These calculated values have been blurred a little, so none is exact

1. monoclinic HfO2, complex of a S atom occupying an O site and Si on the Hf site: approximate HSE06 (remark: the host may rearrange around S_O–Si_Hf(+8); S_O–Si_Hf(+8) may not be converged; S_O–Si_Hf(+4) has rearranged away from the named sites; a level of S_O–Si_Hf may be missing) (+8/+4) level measured from the valence band maximum 0.97 eV